Estimated by a model fitted to DFT

Formula & Space group & Case & Functional & E$_b$ (energy released on pairing) for neutral defects [eV] \\
\hline
alpha-alumina & R$\bar{3}$c & substitutional tantalum on the aluminum site neighboring substitutional cadmium on the aluminum site & surrogate HSE06 hybrid DFT & 5.57 \\